Calculated results with some random noise added

InGaZnO4 (P2/m), N on O's site next to a vacancy of O, an ordered alloy by approximate HSE06 (remark: the host may rearrange around N_O–v_O(+4); N_O–v_O(+4) may not be converged; the host may rearrange around N_O(+2)) → E_bind for (N_O–V_O)⁴⁺ formed from N_O²⁺ + V_O²⁺ (energy released on pairing) -0.67 eV
gallium nitride, Ga self-interstitial neighboring Ga-site B by approximate HSE06 → E_bind for (B_Ga–Ga_i)⁺ formed from B_Ga⁰ + Ga_i⁺ (energy released on pairing) 3.41 eV
gallium arsenide, As-site S neighboring Ga-site Mg by approximate HSE06 → E_bind for (Mg_Ga–S_As)⁰ formed from Mg_Ga⁻ + S_As⁺ (energy released on pairing) 1.04 eV
aluminum nitride, Al-site Y neighboring Al-site Sc by approximate HSE06 → E(0/-) - E_VBM 5.72 eV
diamond-cubic carbon, diffusion of C-site As via C vacancies, charge state -1 by approximate r2SCAN (remark: r2SCAN's barrier changed by -0.77 eV from the smaller supercell to the larger, so it may not be converged in the cell's size) → 3D migration barrier 8.67 eV
monoclinic HfO2 (P21/c), Mg on Hf's site next to N on O's site by approximate HSE06 (remark: Mg_Hf–N_O(+3) has rearranged away from the named sites) → E(3+/2+) - E_VBM 0.69 eV
corundum (alumina), O-site F neighboring O-site C by approximate HSE06 (remark: C_O–F_O(+5) may not be converged; C_O–F_O(+4) may not be converged; the host may rearrange around C_O–F_O(+5)) → E(5+/4+) - E_VBM 1.12 eV
baddeleyite (zirconia), Zr-site Mg neighboring Zr-site Ca by approximate HSE06 (remark: the host may rearrange around Ca_Zr–Mg_Zr(-1)) → E_bind for (Ca_Zr–Mg_Zr)⁻ formed from Ca_Zr⁻ + Mg_Zr⁰ (energy released on pairing) 1.11 eV